Machine-learning estimates, not calculations

We ran ML-r²SCAN+rVV10 on the FeSe2(001)/LaRhO3(110) interface and found that its work of separation is 1.6 J/m².
When the Sn(110)/KErTe2(10-11) interface is calculated with ML-r²SCAN+rVV10 (remark: this method failed a lab check: work of separation), the work of separation is 0.4 J/m².
We ran ML-r²SCAN+rVV10 on Ce(111) on NbC(001) (rock salt structure) (remark: this method has passed no lab check, and failed one on pairs that react) and found that its work of separation is 2.5 J/m².
When the Ta2C(01-11)/CuPN2(110) interface is calculated with ML-r²SCAN+rVV10 (remark: this method failed a lab check: work of separation), the work of separation is 3.3 J/m².
We ran ML-r²SCAN+rVV10 on the Bi4Se3(0001)/CrO2(101) interface and found that its work of separation is 0.6 J/m².
When the PtTe2(0001)/Y5Si3(0001) interface is calculated with ML-r²SCAN+rVV10, the work of separation is 2.1 J/m².
We ran ML-r²SCAN+rVV10 on the V(111)/ScPt3(111) interface and found that its work of separation is 4.5 J/m².
When the Ga(100)/Bi2O2Te(101) interface is calculated with ML-r²SCAN+rVV10 (remark: this method failed a lab check: work of separation), the work of separation is 0.7 J/m².
When the YGe(010)/monoclinic ZrO2(111) interface is calculated with ML-r²SCAN+rVV10 (remark: this method failed a lab check: work of separation), the work of separation is 1.3 J/m².
We ran ML-r²SCAN+rVV10 on the ErMg(110)/RuSb2(010) interface (remark: this method failed a lab check: work of separation) and found that its work of separation is 2.4 J/m².
We ran ML-r²SCAN+rVV10 on the AgGaS2(110)/ZnF2(110) interface and found that its work of separation is 0.6 J/m².
When the LaMg(111)/cubic HfO2(111) interface is calculated with ML-r²SCAN+rVV10 (remark: this method failed a lab check: work of separation), the work of separation is 1.5 J/m².